Estimated by a model fitted to DFT

compound	method	remark	ideal work of separation [J m⁻²]
Ti<sub>5</sub>Si<sub>3</sub>(10-10)/HfO<sub>2</sub>(011) (Pbca) junction	ML-predicted r2SCAN+rVV10	this method failed a lab check: work of separation	2.37